Estimates for ideal, clean interfaces

formula, method, remark, interfacial work of separation [J/m2]
cubic La₂Zr₂O₇ (110) with a rhombohedral CaCN₂ (01-12) overlayer, ML-predicted r²SCAN+rVV10, -, 0.85
Pm-3m ErMg(100) on P63/mmc TiSe(10-10), ML-predicted r²SCAN+rVV10, -, 2.02
cubic YB₁₂ (110) with a cubic Mo (110) overlayer, ML-predicted r²SCAN+rVV10, -, 5.18
SnSe (100) (Pnma) with a trigonal CaMg₂Bi₂ (0001) overlayer, ML-predicted r²SCAN+rVV10, -, 0.61
Pm-3m YZn(110) on Fd-3m MgSc2S4(110), ML-predicted r²SCAN+rVV10, this method failed a lab check: work of separation, 1.42
P63/mmc TaS2(0001) on I-42d CuGaSe2(101), ML-predicted r²SCAN+rVV10, this method failed a lab check: work of separation, 0.41
cubic MgAg (111) with a hexagonal MgB₂ (10-11) overlayer, ML-predicted r²SCAN+rVV10, -, 1.76
cubic SrSe (100) with a cubic InSb (110) overlayer, ML-predicted r²SCAN+rVV10, -, 0.38
hexagonal Hf (0001) with a cubic LaSb (100) overlayer, ML-predicted r²SCAN+rVV10, -, 2.04
tetragonal Pt₂Si (100) with a hexagonal TaSi₂ (10-10) overlayer, ML-predicted r²SCAN+rVV10, -, 3.16
cubic MgAu (100) with a tetragonal V₅Si₃ (110) overlayer, ML-predicted r²SCAN+rVV10, -, 3.07
trigonal PtSe₂ (0001) with a hexagonal WC (11-20) overlayer, ML-predicted r²SCAN+rVV10, -, 1.38
tetragonal AgGaS₂ (101) with a cubic KTaO₃ (100) overlayer, ML-predicted r²SCAN+rVV10, -, 0.87
I4/mcm Ta2B(001) on Fd-3m ZnCr2O4(100), ML-predicted r²SCAN+rVV10, this method failed a lab check: work of separation, 4.41
P6/mmm YSi2(11-20) on 4H SiC(11-20), ML-predicted r²SCAN+rVV10, this method failed a lab check: work of separation, 2.04
tetragonal TiGa₃ (112) with a tetragonal CuAu (110) overlayer, ML-predicted r²SCAN+rVV10, -, 2.54
orthorhombic PdSe₂ (001) with a cubic Ti₃InN (100) overlayer, ML-predicted r²SCAN+rVV10, this method failed a lab check: work of separation, 2.65
Nb (110)–diamond-type C (110) interface, ML-predicted r²SCAN+rVV10, this method failed its lab check, 5.67
monoclinic Te₂O₅ (100) with a tetragonal RuO₂ (100) overlayer, ML-predicted r²SCAN+rVV10, this method failed a lab check: work of separation, 1.84
W (110) (Im-3m) with a cubic V₃Si (100) overlayer, ML-predicted r²SCAN+rVV10, -, 5.21
cubic InAs (110) with a hexagonal Ti₂GaN (10-10) overlayer, ML-predicted r²SCAN+rVV10, this method failed a lab check: work of separation, 1.02
hexagonal Ru (10-10) with an orthorhombic Pd₃Te₂ (021) overlayer, ML-predicted r²SCAN+rVV10, -, 3.25
P42/mnm CoGa3(001) on P-6m2 MoP(10-10), ML-predicted r²SCAN+rVV10, -, 2.97
hexagonal AlN (10-10) with an orthorhombic W₂C (010) overlayer, ML-predicted r²SCAN+rVV10, this method failed a lab check: work of separation, 3.5
Cmcm LaRh(010) on R-3m KLuS2(10-14), ML-predicted r²SCAN+rVV10, this method failed a lab check: work of separation, 1.1
R-3 Mo3Te4(01-12) on Pm-3m FeNi3(110), ML-predicted r²SCAN+rVV10, -, 2.12
orthorhombic YSi (001) with a hexagonal Co (0001) overlayer, ML-predicted r²SCAN+rVV10, -, 2.79
cubic LaNi₂ (100) with a cubic SrMg (111) overlayer, ML-predicted r²SCAN+rVV10, -, 1.87
tetragonal SnO₂ (101) with a hexagonal WC (10-10) overlayer, ML-predicted r²SCAN+rVV10, this method failed a lab check: work of separation, 2.15
cubic Rh₂P (110) with a cubic Mo₃Si (110) overlayer, ML-predicted r²SCAN+rVV10, -, 4.26
orthorhombic Sr₂Sn (001) with a cubic CdS (100) overlayer, ML-predicted r²SCAN+rVV10, -, 1.25
cubic Ir (111) with a rhombohedral Bi (01-12) overlayer, ML-predicted r²SCAN+rVV10, -, 2.6